Estimated by a model fitted to DFT

Compound  Symmetry  System  Functional  Migration barrier [eV]
SiC  P63mc  Au migration by the vacancy mechanism, 4H, on C's site, paired with a vacancy of C, charge +1  ML-predicted DFT (r2SCAN)  4.09